Surrogate-model predictions for materials that may not exist.

ML-r²SCAN gives orthorhombic Mn3CoMo2Pt3Rh3 (Amm2, orthorhombic) a plasma frequency of 2.77 eV.

ML-r²SCAN gives tetragonal Co2TiNi2 (P4/mbm, tetragonal) a plasma frequency of 3.31 eV.